- GaAsP (P content 50%)/InAlAs (In content 62.5%), pseudomorphic on InAs(001): ML-HSE06 with spin–orbit coupling (remark: this method failed a lab check) E_v(GaAs0.5P0.5) - E_v(In0.625Al0.375As) 0.34 eV
- amorphous Te39As35Sb26: ML-r2SCAN meta-GGA (remark: a learned potential made the glass) ε_s 35.2
- P4/mmm FePt(001) on Cm InGa3N4(010) [wurtzite (11-20)]: ML-r2SCAN+rVV10 with HSE06 band edges (remark: this method failed a lab check) n-type Schottky barrier height 0.31 eV
- Rh (Fm-3m), dilute Ca dopant: ML-r2SCAN meta-GGA impurity solution energy relative to its pure element 0.47 eV
- VTe3Pd2Ru2 (P-6): ML-r2SCAN meta-GGA heat of formation -0.22 eV per atom
- amorphous Pb32Bi26Al26Ti16 oxide: ML-r2SCAN with HSE06's shift (remark: a learned potential made the glass; this method failed a lab check) predicted E_g (Tauc) 3.38 eV
- monoclinic NiPS3(001) with a bct In(101) overlayer: ML-r2SCAN+rVV10 with HSE06 band edges (remark: this method failed a lab check) n-type Schottky barrier height 0.78 eV
- trigonal GeO2(10-10) on a tetragonal SnO2(101) substrate, coincidence cell 2: ML-r2SCAN+rVV10 (remark: this method failed a lab check) interfacial work of separation 3.15 J/m2
- amorphous Y2O3-TiO2-HfO2-Sc2O3 (27.5 mol% TiO2, 27.5 mol% HfO2 and 5.8 mol% Sc2O3, balance Y2O3): ML-r2SCAN+rVV10 (remark: a learned potential made the glass) density (d) 5.78 g cm⁻³
- Zr5Co4Ni (Cmcm), (011) face: ML-r2SCAN meta-GGA E_ads(H) from r2SCAN -1.03 eV
- amorphous Se20Si14S66: ML-r2SCAN+D3 (remark: a learned potential made the glass) predicted gap without tail states 2.32 eV
- amorphous In61Sn23Zn9Hf7 oxide: ML-r2SCAN+rVV10 (remark: a learned potential made the glass) density (d) 6.95 g cm⁻³
- Hf5Ti5Sn6 (Amm2), (111) surface: ML-r2SCAN meta-GGA work function Φ 4.04 eV
- ZrCu4In3 (R-3m): ML-r2SCAN meta-GGA plasma frequency 4.33 eV
- NiInSeS (I212121), (102) face: ML-r2SCAN meta-GGA surface energy σ 0.47 J/m2
- Sc4Sn3O12 (P-1): ML-r2SCAN meta-GGA predicted E_g 3.81 eV
- Cs2LiAu3F12 (R-3): ML-r2SCAN meta-GGA (remark: without LO-TO splitting) maximum zone-center phonon frequency (no LO-TO splitting) 609 cm-1
- Mg2BaNb2O8 (C2/c), (11-1) face: an ML model of the study of adsorption in HSE06+D4 (starting from r2SCAN's structures) E_ads of CO (HSE06+D4) -0.42 eV
- Na3Al2Au3Se6S3 (P1): ML-r2SCAN+rVV10 effective hole mass 1.44 m0
- bilayer PdPS3: ML-r2SCAN+rVV10 (remark: this method failed a lab check) work of adhesion 0.276 J/m2
- CrW3 (Pm-3m): ML-r2SCAN, quasi-harmonic to first order r²SCAN orientation-averaged coefficient of linear thermal expansion at 300 K 4.8 ppm/°C
- ZrAlB4 (P6/mmm), Al/B site exchange, charge: 0: ML-r2SCAN meta-GGA formation energy of a close antisite pair 4.25 eV
- amorphous BaO-HfO2-SrO-SiO2 (32 mol% HfO2, 20 mol% SrO and 3 mol% SiO2, balance BaO): ML-r2SCAN+rVV10 (remark: a learned potential made the glass) E 57 GPa
- Na3In3SrO8 (C2): ML-HSE06 hybrid DFT predicted E_g 3.21 eV